Estimates from a network trained on simulations for known or invented materials (not calculations).

Task: estimate the ML model of a learned potential result for amorphous Si9Ge8Te32Se51.
Answer: dens. 4.37 g/cm³